Properties predicted by machine learning.

We ran ML-DFT (r2SCAN) on ZnLa2TiO6 (zinc lanthanum titanium oxide) in #14 and found that its clamped-ion dielectric permittivity ε(∞) is 5.21.
When the (1 1 -3) face of Ba-Pd-Zn compound Ba8PdZn2 in #12 is calculated with ML-DFT (r2SCAN), the r2SCAN-calculated adsorption energy E_ads for CH3 is 0.14 eV.
When a neutral O vacancy in Sr3Sc4O12 in P-1 (O-rich) is calculated with ML-DFT (r2SCAN), the formation enthalpy is 0.62 eV.
When ZrNbAs (zirconium niobium arsenide) in #62 is calculated with ML-DFT (r2SCAN), the modulus of rigidity is 90 GPa.
We ran ML-DD-RSH-CAM on W incorporated on the vanadium sublattice (W_V) in V2Te2O9 in #14 (remark: further charges may be stable) and found that its (+/0) charge transition level above the VBM is 2.20 eV.
When 46.9ZrO2–38.9GeO2–14.3Ga2O3 glass (mol%) is calculated with ML-DFT (r2SCAN) (remark: a learned potential made the glass), the zero-frequency dielectric constant is 14.0.
When the NaTaO3/CaHfO3 heterojunction on a (001) NaTa0.75Nb0.25O3 substrate is calculated with an ML model of a dielectric-dependent hybrid with spin–orbit coupling (remark: this method failed a lab check), the valence band discontinuity ΔE_v (positive if higher in NaTaO3) is -0.05 eV.
When As11Si8Se43Te38 glass is calculated with ML-r2SCAN+D3 (remark: a learned potential made the glass), the predicted E_gap (excl. tail states) is 1.26 eV.
We ran ML-HSE06 with spin–orbit coupling on the Ge/GaAsSb (Sb fraction 0.5) heterojunction on a (001) InP substrate (remark: this method failed a lab check) and found that its conduction band discontinuity ΔE_c (positive if higher in GaAs0.5Sb0.5) is 0.29 eV.
When a MoSi2 (110) contact to GaS monolayer is calculated with ML-r2SCAN+rVV10, the ideal work of separation (unrelaxed) is 0.58 J m-2.
We ran ML-r2SCAN with HSE06 band edges on a vacant Ga site (VGa) in Ga(SeH)Se in #33 (optimal growth conditions for forming the defect) (remark: further charges may be stable) and found that its formation energy with the Fermi level at midgap is 1.31 eV.
When a Eu antisite on the O site (EuO) in Eu3Sc4O9 (europium scandium oxide) in #146 is calculated with ML-DD-RSH-CAM (remark: further charges may be stable), the (+/0) charge transition level above the VBM is 1.50 eV.